Crystal  Symmetry  Method  α$_{V}$/3 at room temperature [ppm/K]
MnFe4CoTeSe5  P-6m2  ML-r²SCAN  15.5